Machine-learning estimates for known or invented materials (not calculations).

CaGaNbO5 [C2/c]
functional: ML-r2SCAN meta-GGA
predicted band gap with spin-orbit coupling: 3.57 eV

Ga3 Ge3 In3 Sc2 Y4 [R3m]
functional: ML-r2SCAN meta-GGA
mean interband ε2 from 800 to 2500 nm: 29.6

LiYSnO4 (lithium yttrium tin oxide) [Pmc21]
functional: ML-DFT-LDA
net magnetic moment: 0.000 μB per atom

F6 Na1 Nb2 O2 [C2/m]
functional: ML-r2SCAN meta-GGA
density: 3.69 g/cm³